Surrogate-model predictions

Compound & Method & Work of separation [J/m²] \\
\hline
P6/mmm ScB2(10-11) on Im-3m Nb(110) & ML-predicted r²SCAN+rVV10 & 4.1 \\